ML-r2SCAN, quasi-harmonic to first order gives PdPt (P4/mmm) a r²SCAN orientation-averaged coefficient of linear thermal expansion at 300 K of 11.4 ppm/K.
ML-DFT-HSE06 predicts that the Li_U defect in C6H8O6U (P-1) (remark: further charges may be stable) has an acceptor level (-/0) above Ev of 2.18 eV.